# Estimates from a network trained on simulations for possibly hypothetical materials (not calculations)

At the ML-r2SCAN+rVV10 level, amorphous Si–Y–O–N (31 at.% Si, 9.8 at.% Y, 24.3 at.% O and 34.9 at.% N) (remark: a learned potential made the glass) shows a density of 3.5 g/cm³. At the ML-DFT-r2SCAN level, amorphous FeAlTa (atomic ratio Fe:Al:Ta = 71:22:7) (remark: a learned potential made the glass) shows a density of 7.5 g/cm³. According to ML-r2SCAN+rVV10, amorphous SbSeS (atomic ratio Sb:Se:S = 39:24:37) (remark: a learned potential made the glass) has a density of 4.5 g/cm³. According to ML-r2SCAN+rVV10, amorphous In–Sn–Al–Zn–O (15.8 at.% In, 13.9 at.% Sn, 6 at.% Al, 1.9 at.% Zn and 62.4 at.% O) (remark: a learned potential made the glass) has a density of 6.3 g/cm³. According to ML-r2SCAN+rVV10, amorphous Hf–Ti–Al–O (14.4 at.% Hf, 14.1 at.% Ti, 5.8 at.% Al and 65.7 at.% O) (remark: a learned potential made the glass) has a density of 6.4 g/cm³. According to ML-r2SCAN+rVV10, amorphous Ga–Te–W–O (18.1 at.% Ga, 9.2 at.% Te, 6.8 at.% W and 65.9 at.% O) (remark: a learned potential made the glass) has a density of 5.4 g/cm³. According to ML-r2SCAN+rVV10, amorphous GePS (atomic ratio Ge:P:S = 31:13:56) (remark: a learned potential made the glass) has a density of 2.9 g/cm³. At the ML-r2SCAN+rVV10 level, amorphous Zr–Ti–La–Sr–O (15.3 at.% Zr, 9.3 at.% Ti, 8.2 at.% La, 2.9 at.% Sr and 64.3 at.% O) (remark: a learned potential made the glass) shows a density of 5.2 g/cm³. According to ML-r2SCAN+rVV10, amorphous Zr₁₈Ti₁₁.₇Si₂.₃Hf₁.₃O₆₆.₇ (remark: a learned potential made the glass) has a density of 4.9 g/cm³. According to ML-r2SCAN+rVV10, amorphous Si–Al–Ti–O (19.8 at.% Si, 11.6 at.% Al, 3.9 at.% Ti and 64.7 at.% O) (remark: a learned potential made the glass) has a density of 2.6 g/cm³. At the ML-r2SCAN+rVV10 level, amorphous Zr–W–Ta–O (16.4 at.% Zr, 10.9 at.% W, 2.1 at.% Ta and 70.6 at.% O) (remark: a learned potential made the glass) shows a density of 5.9 g/cm³. At the ML-r2SCAN+rVV10 level, amorphous C51Hf26La23 oxynitride with 40% N (remark: a learned potential made the glass) shows a density of 6.3 g/cm³. At the ML-r2SCAN+rVV10 level, amorphous Si–Ba–La–O–N (32.1 at.% Si, 5.3 at.% Ba, 3.2 at.% La, 29.7 at.% O and 29.7 at.% N) (remark: a learned potential made the glass) shows a density of 3.6 g/cm³. According to ML-DFT-r2SCAN, amorphous ZrAlTiW (atomic ratio Zr:Al:Ti:W = 52:23:15:10) (remark: a learned potential made the glass) has a density of 6.6 g/cm³. According to ML-r2SCAN+rVV10, amorphous Ta–Zr–B–O (14.5 at.% Ta, 9.4 at.% Zr, 8.4 at.% B and 67.7 at.% O) (remark: a learned potential made the glass) has a density of 5.9 g/cm³. According to ML-DFT-r2SCAN, amorphous N48B31Mg21 (remark: a learned potential made the glass) has a density of 2.5 g/cm³. At the ML-r2SCAN+rVV10 level, amorphous Si–B–Al–Zr–O–N (22.8 at.% Si, 8.9 at.% B, 5 at.% Al, 1.9 at.% Zr, 42.9 at.% O and 18.4 at.% N) (remark: a learned potential made the glass) shows a density of 2.6 g/cm³. At the ML-r2SCAN+rVV10 level, amorphous Hf₂₈.₁La₃Si₂.₇O₆₆.₂ (remark: a learned potential made the glass) shows a density of 8.6 g/cm³. According to ML-r2SCAN+rVV10, amorphous Pb–Ba–Bi–O (23.5 at.% Pb, 16.3 at.% Ba, 8.2 at.% Bi and 52 at.% O) (remark: a learned potential made the glass) has a density of 7.1 g/cm³. At the ML-r2SCAN+rVV10 level, amorphous Si79B21 oxynitride with 15% N (remark: a learned potential made the glass) shows a density of 2.2 g/cm³. At the ML-r2SCAN+rVV10 level, amorphous Pb–Nb–O (26.9 at.% Pb, 13.2 at.% Nb and 59.9 at.% O) (remark: a learned potential made the glass) shows a density of 7.1 g/cm³. According to ML-r2SCAN+rVV10, amorphous Al–La–Hf–Si–O–N (16.2 at.% Al, 13.8 at.% La, 7.1 at.% Hf, 2.4 at.% Si, 53.9 at.% O and 6.7 at.% N) (remark: a learned potential made the glass) has a density of 5.6 g/cm³. At the ML-r2SCAN+rVV10 level, amorphous Zn–W–O (29.4 at.% Zn, 10.3 at.% W and 60.3 at.% O) (remark: a learned potential made the glass) shows a density of 6.0 g/cm³. According to ML-r2SCAN+rVV10, amorphous GaS (atomic ratio Ga:S = 42:58) (remark: a learned potential made the glass) has a density of 3.6 g/cm³.